Predictions of a model fitted to DFT for known or invented materials:

formula, symmetry, case, method, surface energy per unit area [J m⁻²]
Lu1 Nb1 S4 (112) surface, I41/acd, -, ML-r²SCAN+rVV10, 0.50
B1 Be1 O6 Si1 Y1 (010) surface, P-1, -, ML-r2SCAN meta-GGA, 1.01
Hf4SiN2, Cmcm, (023) surface, ML-r2SCAN meta-GGA, 2.00
Se5 Sn4 Y1 (112) surface, I4/mmm, -, ML-r2SCAN meta-GGA, 0.22
La1 Pd5 (10-13) surface, P6/mmm, -, ML-DFT (PBEsol), 1.61
As2 S3 Sn1 (210) surface, P2/m, -, ML-r2SCAN meta-GGA, 0.10
Mg1 Nd1 Ni4 (100) surface, F-43m, -, ML-r2SCAN meta-GGA, 1.70
Ge2 Ti1 Zr1 (11-20) surface, P-6m2, -, ML-DFT (PBEsol), 1.53
Ga7 Rb1 Y2 (110) surface, C222, -, ML-r2SCAN meta-GGA, 0.78
Ba5 Cu4 Ni1 (110) surface, Pm, -, ML-r2SCAN meta-GGA, 0.38
Br2 Cs1 O2 V1 (211) surface, Pnma, -, ML-r²SCAN+rVV10, 0.20
Cu2 Li3 Ni10 Si3 Ti9 (113) surface, P4/mmm, -, ML-r2SCAN meta-GGA, 1.91
Sc3 Se6 Y1 (010) surface, C2/m, -, ML-r2SCAN meta-GGA, 0.56
As1 La6 Sb1 (110) surface, Pm-3, -, ML-r2SCAN meta-GGA, 0.82
Bi3 Ni3 Ti2 (010) surface, Imm2, -, ML-r²SCAN+rVV10, 1.14
EuPb, Pm-3m, (111) surface, ML-r2SCAN meta-GGA, 0.70